{"compound": "junction between Al0.625In0.375P and AlP0.3125As0.6875 grown on GaAs(001)", "method": "ML-HSE06 + SOC", "remark": "this method failed a lab check", "ΔEc (AlAs0.6875P0.3125 relative to In0.375Al0.625P) [eV]": -0.06}
{"compound": "junction between Sn0.0625Ge0.9375 and Si grown on GaAs(001)", "method": "ML-HSE06 + SOC", "remark": "this method failed a lab check", "ΔEc (Si relative to Ge0.9375Sn0.0625) [eV]": -0.64}
{"compound": "In0.4375Ga0.5625As0.125P0.875/Al0.8125Ga0.1875As0.375P0.625 on GaP0.9375Sb0.0625(001)", "method": "ML-HSE06 + SOC", "remark": "this method failed a lab check", "ΔEc (Al0.8125Ga0.1875As0.375P0.625 relative to In0.4375Ga0.5625As0.125P0.875) [eV]": -0.30}
{"compound": "AlAs0.8125Sb0.1875/In0.5Ga0.5As on InP(001)", "method": "ML-HSE06 + SOC", "remark": "this method failed a lab check", "ΔEc (In0.5Ga0.5As relative to AlAs0.8125Sb0.1875) [eV]": -0.64}
{"compound": "junction between Ga0.5625In0.4375Sb and Al0.1875In0.8125As grown on In0.125Al0.875Sb(001)", "method": "ML-HSE06 + SOC", "remark": "this method failed a lab check", "ΔEc (In0.8125Al0.1875As relative to In0.4375Ga0.5625Sb) [eV]": -0.51}
{"compound": "In0.4375Ga0.5625As/Al0.375Ga0.625As0.6875P0.3125 on AlAs(001)", "method": "ML-HSE06 + SOC", "remark": "this method failed a lab check", "ΔEc (Al0.375Ga0.625As0.6875P0.3125 relative to In0.4375Ga0.5625As) [eV]": 0.63}
{"compound": "junction between Al0.5625Ga0.4375As0.75P0.25 and Ga0.9375In0.0625As grown on GaAs(110)", "method": "ML-HSE06 + SOC", "remark": "this method failed a lab check", "ΔEc (In0.0625Ga0.9375As relative to Al0.5625Ga0.4375As0.75P0.25) [eV]": -0.32}
{"compound": "Sn/Si0.1875Ge0.8125 on InP(110)", "method": "ML-HSE06 + SOC", "remark": "this method failed a lab check", "ΔEc (Si0.1875Ge0.8125 relative to Sn) [eV]": -0.42}
{"compound": "junction between AlP0.1875As0.8125 and Ge0.125Si0.875 grown on Si(001)", "method": "ML-HSE06 + SOC", "remark": "this method failed a lab check", "ΔEc (Si0.875Ge0.125 relative to AlAs0.8125P0.1875) [eV]": -0.04}
{"compound": "Al0.5625Ga0.4375As0.4375Sb0.5625/AlSb on Al0.5Ga0.5As(001)", "method": "ML-HSE06 + SOC", "remark": "this method failed a lab check", "ΔEc (AlSb relative to Al0.5625Ga0.4375As0.4375Sb0.5625) [eV]": -0.29}
{"compound": "Si0.625Ge0.25Sn0.125/Ge on GaAs(110)", "method": "ML-HSE06 + SOC", "remark": "this method failed a lab check", "ΔEc (Ge relative to Si0.625Ge0.25Sn0.125) [eV]": 0.20}
{"compound": "junction between Mg0.125Zn0.875S and Ge grown on Ge(110)", "method": "ML-HSE06 + SOC", "remark": "this method failed a lab check", "ΔEc (Ge relative to Zn0.875Mg0.125S) [eV]": -0.04}
{"compound": "Ge/GaAs0.8125P0.1875 on GaAs(001)", "method": "ML-HSE06 + SOC", "remark": "this method failed a lab check", "ΔEc (GaAs0.8125P0.1875 relative to Ge) [eV]": 0.10}
{"compound": "junction between Ga0.25In0.75As and In0.25Al0.5Ga0.25P grown on AlAs0.375Sb0.625(001)", "method": "ML-HSE06 + SOC", "remark": "this method failed a lab check", "ΔEc (In0.25Al0.5Ga0.25P relative to In0.75Ga0.25As) [eV]": 0.66}
{"compound": "junction between AlP0.625As0.375 and Ga0.375Al0.625As grown on AlAs0.1875P0.8125(110)", "method": "ML-HSE06 + SOC", "remark": "this method failed a lab check", "ΔEc (Al0.625Ga0.375As relative to AlAs0.375P0.625) [eV]": 0.20}
{"compound": "junction between GaSb0.5625P0.4375 and In0.0625Al0.9375As0.25P0.75 grown on InP(110)", "method": "ML-HSE06 + SOC", "remark": "this method failed a lab check", "ΔEc (In0.0625Al0.9375As0.25P0.75 relative to GaP0.4375Sb0.5625) [eV]": -0.25}